Output of a DFT surrogate for materials that may not exist

[an ML model of a dielectric-dependent hybrid + SOC] La0.5Y0.5ScO3/PbTiO3 on SrTiO3(001) (remark: this method failed a lab check): conduction band discontinuity ΔEc (positive if higher in the second layer) = -2.91 eV